{"formula": "Rb2RuCl6", "sg": "#225", "xc": "ML-r²SCAN+rVV10", "hole effective mass mh* [m_0]": 5.3}
{"formula": "SrAu2SnSe4", "sg": "#119", "xc": "ML-r²SCAN+rVV10", "hole effective mass mh* [m_0]": 0.56}
{"formula": "FrRbTe", "sg": "#129", "xc": "ML-r²SCAN+rVV10", "hole effective mass mh* [m_0]": 2.23}
{"formula": "Cs4Te2IrPtO12", "sg": "#164", "xc": "ML-r2SCAN", "hole effective mass mh* [m_0]": 8.2}